Surrogate-model predictions

ML-DFT-HSE06 gives the (Mg(B) + Na(i)) complex in h-BN a binding energy (positive if they attract) (Mg_B(-1) + Na_i(+1) → Mg_B–Na_i(0)) of 2.13 eV.
estimated DFT-HSE06 gives O on C's site next to interstitial C in C (Fd-3m) a binding energy (positive if they attract) (Fermi level at the conduction band's bottom) of 4.66 eV.
surrogate DFT-HSE06 predicts that the (I(O) + K(i)) complex in tetragonal SnO has a binding energy (positive if they attract) (between neutral defects) of -0.15 eV.
ML-predicted DFT-HSE06 gives Fe on Sc's site next to Mg on Sc's site in cubic Sc2O3 (Ia-3) a binding energy (positive if they attract) (between neutral defects) of 0.7 eV.